Surrogate-model predictions

Compound & Symmetry & System & Method & Result \\
\hline
corundum (alumina) & - & $\mathrm{Be_{Al}}$-$\mathrm{Ag_{Al}}$ & surrogate HSE06 hybrid DFT & E$_{bind}$ for neutral pair from neutral constituents (> 0 is attractive) 0.84 eV \\
hafnium oxide (HfO$_2$) & Pca2$_1$, #29 & $\mathrm{Fe_{i}}$-$\mathrm{Te_{O}}$ & ML-HSE06 hybrid DFT & E$_{bind}$ for $\mathrm{Te_{O}}^{••••}$ + $\mathrm{Fe_{i}}^{•••}$ → ($\mathrm{Te_{O}}$–$\mathrm{Fe_{i}}$)$^{•••••••}$ (> 0 is attractive) -1.56 eV \\